{"formula": "FeSiBP metallic glass (atomic ratio Fe:Si:B:P = 65:18:3:14)", "xc": "ML-r2SCAN meta-GGA", "remark": "a learned potential made the glass; the modulus is about 15% above a fully relaxed glass's", "Young's modulus [GPa]": 161}
{"formula": "a-Al–Si–B–O (21.3 at.% Al, 9.9 at.% Si, 6.8 at.% B and 62 at.% O)", "xc": "ML-r²SCAN+rVV10", "remark": "a learned potential made the glass", "Young's modulus [GPa]": 96}
{"formula": "a-Si–Ti–Ba–La–O (17.8 at.% Si, 7.6 at.% Ti, 6.9 at.% Ba, 4 at.% La and 63.7 at.% O)", "xc": "ML-r²SCAN+rVV10", "remark": "a learned potential made the glass", "Young's modulus [GPa]": 66}
{"formula": "a-Sn–Ga–Zn–O (21.2 at.% Sn, 9.3 at.% Ga, 6.7 at.% Zn and 62.9 at.% O)", "xc": "ML-r²SCAN+rVV10", "remark": "a learned potential made the glass", "Young's modulus [GPa]": 124}
{"formula": "a-Ta–Ti–Y–O–N (13 at.% Ta, 11.3 at.% Ti, 9.9 at.% Y, 58 at.% O and 7.9 at.% N)", "xc": "ML-r²SCAN+rVV10", "remark": "a learned potential made the glass", "Young's modulus [GPa]": 118}
{"formula": "amorphous In45Ga43Zn12 oxide", "xc": "ML-r²SCAN+rVV10", "remark": "a learned potential made the glass", "Young's modulus [GPa]": 109}
{"formula": "CoMoB metallic glass (atomic ratio Co:Mo:B = 74:7:19)", "xc": "ML-r2SCAN meta-GGA", "remark": "a learned potential made the glass; the modulus is about 15% above a fully relaxed glass's", "Young's modulus [GPa]": 181}
{"formula": "a-Ta–Zr–Ca–O (18.1 at.% Ta, 8.4 at.% Zr, 5.8 at.% Ca and 67.7 at.% O)", "xc": "ML-r²SCAN+rVV10", "remark": "a learned potential made the glass", "Young's modulus [GPa]": 98}
{"formula": "a-AgTeSe (atomic ratio Ag:Te:Se = 14:26:60)", "xc": "ML-r²SCAN+rVV10", "remark": "a learned potential made the glass", "Young's modulus [GPa]": 22.3}
{"formula": "amorphous Si54C35O11 at 2.239 g/cm³", "xc": "ML-r²SCAN+rVV10", "remark": "a learned potential made the glass", "Young's modulus [GPa]": 134}
{"formula": "a-Mg–In–Bi–O (35.8 at.% Mg, 6.1 at.% In, 5.2 at.% Bi and 52.8 at.% O)", "xc": "ML-r²SCAN+rVV10", "remark": "a learned potential made the glass", "Young's modulus [GPa]": 109}
{"formula": "a-GaAsTe (atomic ratio Ga:As:Te = 30:5:65)", "xc": "ML-r²SCAN+rVV10", "remark": "a learned potential made the glass", "Young's modulus [GPa]": 25.3}
{"formula": "a-Ga–La–O–N (27.1 at.% Ga, 15.2 at.% La, 46.2 at.% O and 11.5 at.% N)", "xc": "ML-r²SCAN+rVV10", "remark": "a learned potential made the glass", "Young's modulus [GPa]": 92}
{"formula": "a-Pb–Ti–O (25.5 at.% Pb, 16.3 at.% Ti and 58.2 at.% O)", "xc": "ML-r²SCAN+rVV10", "remark": "a learned potential made the glass", "Young's modulus [GPa]": 43.6}
{"formula": "a-Zr–Ti–O (17.3 at.% Zr, 16 at.% Ti and 66.7 at.% O)", "xc": "ML-r²SCAN+rVV10", "remark": "a learned potential made the glass", "Young's modulus [GPa]": 132}
{"formula": "a-Zr–Y–Si–Mg–O (12.7 at.% Zr, 11.6 at.% Y, 8.7 at.% Si, 3.3 at.% Mg and 63.6 at.% O)", "xc": "ML-r²SCAN+rVV10", "remark": "a learned potential made the glass", "Young's modulus [GPa]": 113}